Surrogate-model predictions

[ML-predicted hybrid DFT (HSE06)] wurtzite AlN, As_N–Fe_Al (remark: shallow levels aren't counted): ε(0/-) − E_v = 3.42 eV
[ML-predicted hybrid DFT (HSE06)] monoclinic ZrO2, Se_O–V_O (remark: shallow levels aren't counted): ε(4+/2+) − E_v = 1.32 eV